Approximate values: calculated results with some random noise added.

Approximate DFT-r2SCAN transition level above valence band (+1/0) for S on C's site next to interstitial C in 4H-SiC (P63mc) (remark: S_C–C_i(0) has rearranged away from the named sites): about 0.5 eV.
Evaluating the transition level below conduction band (0/-1) for Ca on Al's site next to La on Al's site in alpha-Al2O3 (R-3c) with approximate DFT-HSE06 gives 6.38 eV.
Our approximate HSE06 + SOC estimate of the hole barrier from the first layer into the second for In0.75Ga0.25As/InP on InP(001) is about 0.4 eV.
The approximate DFT-r2SCAN functional places the metastable transition level above valence band (+3/+2) for Al on Ga's site next to interstitial Ga in wurtzite GaN (P63mc) (remark: Al_Ga–Ga_i(+3) has rearranged away from the named sites) at about 1.72 eV.
For a system consisting of the GaAs/InxGa1−xP (x = 0.4375) heterojunction (substrate: GaAs(001)), the approximate HSE06 + SOC hole barrier from the first layer into the second is 0.4 eV.
When As in Co at 900 K is treated with approximate DFT-r2SCAN, the segregation energy at the deepest site is about -1.0 eV.
Approximate DFT-HSE06 | the scandium-titanium pair (Sc_Al–Ti_Al) in wurtzite aluminum nitride (P6_3mc) | binding energy (positive if they attract) (between neutral defects) | about 0.1 eV
